# Neural-network predictions for known or invented materials (not first-principles results)

Zr3PdFe2Au2Ga [Amm2]; ML-DFT (r2SCAN); imaginary dielectric function ε2 (interband only) at 0.5 eV 63